Machine-learning estimates for real and hypothetical materials (not calculations):

RbNaCu3O4 (Cm) by ML-r2SCAN => electron effective mass 4 m_e
Co<sub>3</sub>GaMg<sub>4</sub>P<sub>2</sub>N<sub>10</sub> (Cm, No. 8) by ML-HSE06 => predicted band gap 2.2 eV